Estimates from a network trained on simulations (not first-principles results)

formula & space group & functional & dip position in the reflection spectrum [nm] \\
\hline
SeAu5 & #65 & ML-r2SCAN & 499 \\